Estimates for ideal, clean interfaces

{"formula": "monoclinic Nb2Se3(10-1)/tetragonal BaSe3(001) junction", "xc": "ML-estimated r2SCAN+rVV10", "remark": "this method failed a lab check: work of separation", "separation work [J m⁻²]": 0.34}
{"formula": "hexagonal NbN(10-11)/cubic HoTl(100) junction", "xc": "ML-estimated r2SCAN+rVV10", "separation work [J m⁻²]": 3.39}
{"formula": "cubic YIr2(111)/body-centered cubic Mo(110) junction", "xc": "ML-estimated r2SCAN+rVV10", "separation work [J m⁻²]": 4.15}
{"formula": "CsCl-type HoRh(100)/M-LiTa3O8(110) junction", "xc": "ML-estimated r2SCAN+rVV10", "remark": "this method failed a lab check: work of separation", "separation work [J m⁻²]": 1.92}
{"formula": "cubic HfPdSn(100)/tetragonal AgLaOS(001) junction", "xc": "ML-estimated r2SCAN+rVV10", "separation work [J m⁻²]": 2.14}
{"formula": "Fm-3m NbN(100) on Cmcm ZrSi2(010)", "xc": "ML-estimated r2SCAN+rVV10", "separation work [J m⁻²]": 2.52}
{"formula": "cubic ScS(100)/orthorhombic PtGe(011) junction", "xc": "ML-estimated r2SCAN+rVV10", "separation work [J m⁻²]": 1.37}
{"formula": "cubic Laves phase YPt2(110)/marcasite-type NiSb2(010) junction", "xc": "ML-estimated r2SCAN+rVV10", "separation work [J m⁻²]": 2.21}
{"formula": "I4/mmm Pt2Si(100) on R-3m Ti5Al2C3(0001)", "xc": "ML-estimated r2SCAN+rVV10", "separation work [J m⁻²]": 4.5}
{"formula": "rhombohedral PdCoO2(01-12)/rhombohedral LiPb(01-12) junction", "xc": "ML-estimated r2SCAN+rVV10", "separation work [J m⁻²]": 1.92}
{"formula": "P63/mmc PdTe(10-11) on Pnma TlAgTe(100)", "xc": "ML-estimated r2SCAN+rVV10", "remark": "this method failed a lab check: work of separation", "separation work [J m⁻²]": 0.65}
{"formula": "cubic Sc3InN(110)/cubic La2Hf2O7(110) junction", "xc": "ML-estimated r2SCAN+rVV10", "remark": "this method failed a lab check: work of separation", "separation work [J m⁻²]": 1.49}